We used a machine-learned model to estimate what the named method would give for every value below; these are not calculations or measurements. Some random noise has been added.

The short answer is that the ML-estimated HSE06 defect-pair binding energy for one Hf atom in an interstitial position and substitutional Pt in adjacent positions in the Ge (Fd-3m) lattice (remark: all defects neutral) is 2.0 eV.
ML-estimated HSE06 predicts the pair binding energy (neutral charge states, negative if unbound) for the Ag interstitial with an interstitial Zr atom as its nearest neighbour in Ge to be 1.3 eV.
Property: binding energy (separated minus paired, all defects neutral); system: the nearest-neighbour configuration of a single Zr interstitial and an interstitial Ni atom in SiGe; ML-estimated HSE06 value: 1.01 eV.
ML-estimated HSE06 puts the neutral-pair binding energy for Si (Fd-3m) with the Zr interstitial sitting right next to the Re-on-Si substitution at 1.9 eV.
The predicted neutral-state binding energy for the Ru_Si substitutional defect and one Pd atom in an interstitial position in adjacent positions in the Si (Fd-3m) lattice, using ML-estimated HSE06, is about 1.6 eV.
We report the ML-estimated HSE06 neutral-pair binding energy (positive when the pair is more stable than its separate neutral parts) for one Ag atom in place of a host Ge atom and the S-on-Si substitution side by side in SiGe (F-43m) as 2.35 eV.
Based on ML-estimated HSE06, the binding energy (energy released when two neutral defects form a neutral pair) for O substituting for Ge and Re at a site normally held by Ge side by side in Ge is estimated at about 2.4 eV.
Q: What is the ML-estimated HSE06 total binding energy (neutral cluster relative to all its separate neutral parts, positive if bound) for a vacancy with one Zn and two P on neighbouring lattice sites in silicon? A: 5.02 eV.
For SiGe, ordered as zinc blende (the real alloy is random) with La at a site normally held by Si sitting right next to In substituting for Si, we find the ML-estimated HSE06 defect binding energy (pair and separate parts all uncharged, positive means bound) to be about 0.53 eV.
Next is Ta occupying one Si site as a nearest neighbour of Ru at an interstitial site in silicon, where ML-estimated HSE06 puts the binding energy (cost of moving the two defects far apart, all species neutral) at about 2.1 eV.
For the pairing energy (isolated neutral defects minus neutral pair, positive if bound) for SiGe with substitutional Br on the Si site sitting right next to an extra C atom between lattice sites, the ML-estimated HSE06 value is about 1.2 eV.
In ML-estimated HSE06, the pair binding strength (energy by which the neutral pair lies below its separate neutral constituents) associated with vanadium occupying one Ge site with the Cu_i defect as its nearest neighbour in Ge (Fd-3m) is 2.04 eV.
At the ML-estimated HSE06 level, the trapping energy (energy released when the neutral cluster binds one more neutral interstitial) for Co at an interstitial site trapped by a dopant-vacancy complex of composition Mg3V in Ge is about 2.4 eV.
Applied to a vacant site bordered by one S in substitutional positions in silicon with the Ru_i defect attached, ML-estimated HSE06 gives the trapping energy (energy released when the neutral cluster binds one more neutral interstitial) as about 3.3 eV.
When Pd substituting for Si in the first coordination shell of P on the Ge sublattice in SiGe (F-43m) is treated with ML-estimated HSE06, the pair binding energy (energy of the isolated neutral defects minus that of the neutral pair) is 1.5 eV.
Property: association energy (energy released on pairing, with all species neutral); system: the Be-on-Ge substitution as a nearest neighbour of Cr at a site normally held by Ge in Ge (Fd-3m); ML-estimated HSE06 value: 0.02 eV.
For the incremental binding energy (separate cluster and interstitial minus the combined complex, all neutral) for a vacancy whose nearest neighbours include one Zn in germanium after capturing C at an interstitial site, the ML-estimated HSE06 value is 4.7 eV.
With ML-estimated HSE06, the pair binding energy (neutral charge states, negative if unbound) for one Nb atom in place of a host Ge atom with Bi substituting for Ge as its nearest neighbour in Ge is about 1.1 eV.
